To the reader: each result here is what a machine-learned model estimates the named functional would give, not a calculation or measurement. Some random noise has been added.

The entry for the CuAu(101)/diniobium carbide (01-11) boundary decorated with B at a dose of 1.9e14 cm^-2 (remark: not checked against measurements) records the surrogate DFT-r2SCAN work of separation as about 2.60 J/m^2.
If you need the best-site segregation energy (interface minus semiconductor interior) for Ga substituting for Si at an interface site in the a-Ba0.8La0.2O1.1/silicon(001) stack (remark: an idealized interface; a learned potential made the glass), surrogate DFT-r2SCAN gives 0.14 eV.
The table lists the surrogate DFT-r2SCAN segregation energy for the Si-on-Ge substitution at the interface between Rh2Ge (Co2Si type) and germanium(111) (remark: an idealized interface) as -0.48 eV.
For the work of separation (relaxed separated slabs minus the joined interface, per unit area, with the impurity on its preferred side) of tungsten monoboride (112) covered first with an amount of C equivalent to 0.11 ML and then with titanium nitride (001) (remark: this method has passed no lab check, and failed one on pairs that react), surrogate r2SCAN+rVV10 yields 1.8 J/m^2.
In this work, the relaxed separation work (lower of the values for leaving the impurity on the film or on the substrate) for tin(100) in contact with niobium monoxide (110) across an interface containing H impurities at 6.7e14 cm⁻² (remark: this method has passed no lab check, and failed one on pairs that react) at the surrogate r2SCAN+rVV10 level is about 1.5 J/m^2.
When Ni on Si's site next to interstitial Hf in diamond cubic Si (Fd-3m) is treated with surrogate DFT-HSE06, the E$_b$ (> 0 is attractive) for neutral pair from neutral constituents is 2.2 eV.
Result for substitutional Sb on the Si site at the interface that silicon(001) forms with tungsten digermanide (remark: an idealized interface), surrogate DFT-r2SCAN level, segregation energy (best interface site versus semiconductor bulk, negative values favour pile-up): about -1.3 eV.
The surrogate DFT-HSE06 prediction for the complex binding energy (neutral defects, energy cost of separating the pair) of Ni at an interstitial site next to Cr at an interstitial site in Ga1 Sb1 is 1.4 eV.
